However they are worded, all statements below give machine-learned estimates of the named method's results, not calculations or measurements. Some random noise has been added.

Evaluating the binding energy (positive if they attract) (between neutral defects) for the Sb_O–C_Sn complex in α-SnO with ML-estimated HSE06 gives 1.9 eV.
If you need the association energy (neutral pair from neutral constituents, isolated defects minus complex) for the complex formed by an interstitial S atom and a Pt-for-Ge substitution (S_i–Pt_Ge) in zinc blende SiGe (ordered alloy), ML-estimated HSE06 gives about 0.15 eV.
For substitutional Be on the Ge site at the YSi/Ge(110) interface (remark: an idealized interface), the segregation energy (energy change on moving the dopant from inside the semiconductor to its most stable interface site) expected from ML-estimated r2SCAN is about -0.9 eV.
Property: binding energy (positive if they attract) (between neutral defects); system: F on Ge's site next to Pd on Si's site in zinc-blende SiGe (F-43m, an ordered alloy); ML-estimated HSE06 value: 2.6 eV.
Here the complex binding energy (neutral defects, positive if bound) for the B_{Ca}–Br_{F} complex in CaF2 (Fm-3m) is given by ML-estimated HSE06 as 0.8 eV.
The short answer is that the ML-estimated HSE06 incremental interstitial binding energy for Cr at an interstitial site attached to the C4V cluster in diamond-cubic Ge (Fd-3m) (remark: all defects neutral) is 3.3 eV.
We report the ML-estimated r2SCAN interfacial dopant segregation energy for substitutional Se at the junction of CoSi2 and SiGe(001) (remark: an idealized interface) as -2.1 eV.
The interfacial segregation energy (energy at the preferred interface site, taking the semiconductor interior as zero) obtained with ML-estimated r2SCAN for a substitutional Te atom at the Si(110) face beneath a layer of Sn (remark: an idealized interface) is -1.70 eV.
For reference, the ML-estimated HSE06 binding energy (positive if they attract) (between neutral defects) for the Ru_Mo-Cl_i associate in 2H-moly disulfide (P63/mmc) is 0.5 eV.
